Surrogate-model predictions:

ML-DFT-r2SCAN run on AlTiSr [I4/mmm] finished: width of the energy range where the principal components of Re ε differ in sign = 0.000 eV
ML-DFT-r2SCAN run on Pt3Au2La2 [Cmcm] finished: width of the energy range where the principal components of Re ε differ in sign = 0.000 eV
ML-DFT-r2SCAN run on Pb2In5Ca4 [P2/m] finished: width of the energy range where the principal components of Re ε differ in sign = 0.000 eV
ML-DFT-r2SCAN run on ZnAu2Hf [P6_3/mmc] finished: width of the energy range where the principal components of Re ε differ in sign = 0.000 eV
ML-DFT-r2SCAN run on Ag4Pd2Ba3 [C2/m] finished: width of the energy range where the principal components of Re ε differ in sign = 0.000 eV
ML-DFT-r2SCAN run on Bi3In2Pd3 [Immm] finished: width of the energy range where the principal components of Re ε differ in sign = 0.000 eV
ML-DFT-r2SCAN run on CuCoTm2N [P4/mmm] finished: width of the energy range where the principal components of Re ε differ in sign = 0.000 eV
ML-DFT-r2SCAN run on Ti27Ta3Ca4Ge12 [Imm2] finished: width of the energy range where the principal components of Re ε differ in sign = 0.000 eV
ML-r2SCAN+rVV10 run on Bi2SrBa [P-3] finished: width of the energy range where the principal components of Re ε differ in sign = 0.001 eV
ML-DFT-r2SCAN run on Zn3Pt2Sr2 [C2/m] finished: width of the energy range where the principal components of Re ε differ in sign = 0.000 eV
ML-DFT-r2SCAN run on SnW5 [Cmmm] finished: width of the energy range where the principal components of Re ε differ in sign = 0.000 eV
ML-DFT-r2SCAN run on Rh2AuCo9 [P4/mmm] finished: width of the energy range where the principal components of Re ε differ in sign = 0.000 eV
ML-DFT-r2SCAN run on La5Zn3GaPd2Pt4 [P-6m2] finished: width of the energy range where the principal components of Re ε differ in sign = 0.000 eV
ML-DFT-r2SCAN run on ZnAu2Ca [R-3m] finished: width of the energy range where the principal components of Re ε differ in sign = 0.000 eV
ML-DFT-r2SCAN run on Cu9MgSb2 [P4/mmm] finished: width of the energy range where the principal components of Re ε differ in sign = 0.000 eV
ML-DFT-r2SCAN run on Hf6Sb2N [C2/m] finished: width of the energy range where the principal components of Re ε differ in sign = 0.000 eV
ML-DFT-r2SCAN run on AlTa2Rh5 [Pbam] finished: width of the energy range where the principal components of Re ε differ in sign = 0.000 eV
ML-DFT-r2SCAN run on IrCoSi2 [Pmm2] finished: width of the energy range where the principal components of Re ε differ in sign = 0.037 eV
ML-DFT-r2SCAN run on HfRu4P2Sn [P4/mmm] finished: width of the energy range where the principal components of Re ε differ in sign = 0.000 eV
ML-DFT-r2SCAN run on Co2ZrN2 [Fddd] finished: width of the energy range where the principal components of Re ε differ in sign = 0.000 eV
ML-DFT-r2SCAN run on Mg14TeAs6Rh6Au3 [I4/mmm] finished: width of the energy range where the principal components of Re ε differ in sign = 0.000 eV
ML-DFT-r2SCAN run on Mg4Mn12GaP6 [P4/mmm] finished: width of the energy range where the principal components of Re ε differ in sign = 0.000 eV
ML-DFT-r2SCAN run on SrFe [Pnma] finished: width of the energy range where the principal components of Re ε differ in sign = 0.000 eV
ML-DFT-r2SCAN run on Ti2PdAsTe2 [R-3m] finished: width of the energy range where the principal components of Re ε differ in sign = 0.000 eV